formula  method  remark  n-SBH [eV]
HfSiS/single-layer MoSe2  ML-r²SCAN+rVV10 with HSE06 band edges  this method failed a lab check  1.0
monolayer phosphorene on Pt3Sn(111)  ML-r²SCAN+rVV10 with HSE06 band edges  this method failed a lab check  0.4
WSi2(110)/single-layer phosphorene  ML-r²SCAN+rVV10 with HSE06 band edges  this method failed a lab check  0.5
Cu3Au(111)/single-layer SnO  ML-r²SCAN+rVV10 with HSE06 band edges  this method failed a lab check  1.5
Mo(111)/single-layer GaS  ML-r²SCAN+rVV10 with HSE06 band edges  this method failed a lab check  1.0
Co(10-10)/single-layer h-BN  ML-r²SCAN+rVV10 with HSE06 band edges  this method failed a lab check  2.4
monolayer BiOI on Ga(010)  ML-r²SCAN+rVV10 with HSE06 band edges  this method failed a lab check  -0.4
monolayer InSe on Zn(0001)  ML-r²SCAN+rVV10 with HSE06 band edges  this method failed a lab check  0.2
NiSi2(111)/single-layer PdS2  ML-r²SCAN+rVV10 with HSE06 band edges  this method failed a lab check  0.7
ZrSiSe/single-layer HfS2  ML-r²SCAN+rVV10 with HSE06 band edges  this method failed a lab check  0.3
monolayer PbI2 on Ru(11-20)  ML-r²SCAN+rVV10 with HSE06 band edges  this method failed a lab check  0.7
Y(10-10)/single-layer MoS2  ML-r²SCAN+rVV10 with HSE06 band edges  this method failed a lab check  0.6